Task: estimate the ML-r²SCAN+rVV10 result for amorphous SrO–BaO (56 mol% SrO, 44 mol% BaO) (remark: a learned potential made the glass).
Answer: density 4.93 g/cm^3

Q: What does ML-r²SCAN+rVV10 give for amorphous In$_2$O$_3$–Ga$_2$O$_3$–ZnO (44.8 mol% In$_2$O$_3$, 27.6 mol% Ga$_2$O$_3$, 27.6 mol% ZnO) (remark: a learned potential made the glass)?
A: The density is 6.23 g/cm^3.

Q: What does ML-r²SCAN+rVV10 with HSE06 band edges give for R-3m KErS2(0001) on P-1 HfZrO4(101) [baddeleyite (-101)] (remark: 4f levels left out)?
A: The valence band offset E$_v$(film) − E$_v$(substrate) is 4.44 eV.

Q: What does ML-r²SCAN give for amorphous Ni$_{79}$Si$_{21}$ (at.%) (remark: a learned potential made the glass; the modulus is about 15% above a fully relaxed glass's)?
A: The modulus of elasticity in tension is 127 GPa.